Surrogate-model predictions

Compound, Symmetry, Case, Theory, Remark, Result
wurtzite AlN, P63mc, substitutional Zn on the Al site adjacent to the N_i defect, ML-HSE06, shallow levels aren't counted, ε(-2/-4) − E_V 5.42 eV
4H-SiC, -, Zn on the Si sublattice and the B-on-Si substitution side by side, ML-estimated HSE06, -, fixed-charge binding energy (q = 0) 0.57 eV
polar orthorhombic HfO2, -, Si substituting for Hf paired with W substituting for Hf at nearest-neighbour distance, ML-predicted HSE06, -, binding energy when E_F lies at the conduction band's bottom -0.93 eV
α-Al2O3, -, complex of an interstitial Na atom and Sn on the Al sublattice at nearest-neighbour separation, estimated HSE06, shallow levels aren't counted, CBM-referenced depth of ε(0/-2) 0.57 eV
GaAs, -, "Pd interstitial [0], zinc-blende", ML-estimated r2SCAN, -, migration barrier 0.33 eV
β-Ga2O3, -, P on O's site next to interstitial H, estimated HSE06, -, reaction energy gain for P_O(+1) + H_i(+1) → P_O–H_i(+2) -0.1 eV
c-Si, -, substitutional Ag next to vanadium in an interstitial position, surrogate HSE, shallow levels aren't counted, E(0/-) - E_VBM 0.92 eV
monoclinic ZrO2, -, nearest-neighbor pair of W at a Zr site and a Ba_Zr substitution, estimated HSE06, -, complex binding energy for total charge 0 1.21 eV
wurtzite ZnO, -, complex of O at a site normally held by Zn and S at a site normally held by O at nearest-neighbour separation, estimated HSE06, shallow levels aren't counted, thermodynamic 0/-1 level above the valence band 2.19 eV
wurtzite GaN, P63mc, In_Ga substitution next to a Si_N substitution, ML-HSE06, -, defect-pair binding energy for In_Ga(0) + Si_N(+3) → In_Ga–Si_N(+3) 0.73 eV
α-quartz SiO2, P3221, Cu_Si-Zr_Si pair, surrogate HSE06, -, binding energy associated with Cu_Si(-2) + Zr_Si(0) → Cu_Si–Zr_Si(-2) 0.46 eV